Cu, dilute limit of Sr doping / ML-DFT-r2SCAN / solution enthalpy referenced to the pure solute element: 2.96 eV
PbTiO3/LaAl0.25In0.75O3 heterostructure, (001) orientation, at the in-plane lattice constant of KTaO3 / an ML model of a dielectric-dependent hybrid with spin–orbit coupling (remark: this method failed a lab check) / valence band offset ΔE_v (positive if lower in LaAl0.25In0.75O3): 0.94 eV
HoInO3 [No. 62], (001) facet / ML-DFT-r2SCAN / surface energy: 1.42 J/m2
Ru2CuSn [No. 57] / ML-DFT-r2SCAN / G-modulus: 75 GPa
Al2Ni2GeO7 [No. 1] / ML-r2SCAN+U and HSE06 / static ε_r: 9.0
amorphous SiO2/HfO2 with an oxide layer of 75% Ta and 25% Hg / ML-DFT-r2SCAN (remark: a learned potential made the glass; this method failed a lab check; the HfO2 is largely crystalline) / threshold voltage shift ΔV_th: -0.520 V
ZrTi2O2 [No. 65], (110) facet / ML-DFT-r2SCAN / surface energy: 1.95 J/m2
melt-quenched amorphous (Al2O3)0.344(HfO2)0.382(Y2O3)0.183(ZrO2)0.092 / ML-r2SCAN+rVV10 (remark: a learned potential made the glass) / E: 137 GPa
Sr impurity in Pt at T = 600 K / ML-DFT-r2SCAN / intergranular segregation free energy: -1.50 eV
AgAu3Ca4O8 [P2/m] / ML-G0W0 with spin-orbit coupling / estimated band gap E_g: 2.44 eV
MgAu–Ge(111) interface / ML-DFT-r2SCAN / interface energy E_int: 0.69 J/m2
amorphous Si61Sc28Mg11 oxide / ML-DFT-r2SCAN (remark: a learned potential made the glass) / formation energy per atom: -3.11 eV per atom